According to ML-DFT-r2SCAN, a (001)-oriented surface of zircon-type thulium orthophosphate (remark: 4f levels left out) has a VBM depth below vacuum of 7.6 eV.
At the ML-DFT-r2SCAN level, B9 Ni2 Os6 Pd3 Ti1 (Cmm2) shows a plasma frequency ωp of 2.7 eV.
At the ML-r²SCAN+rVV10 level, Ag1 As4 Nb1 Pd6 S19 (P-3m1) shows an average electron effective mass of 0.8 m₀.
According to ML-DFT-r2SCAN, Ni8 P12 Rh20 Y15 (P-1) has a compression modulus of 156 GPa.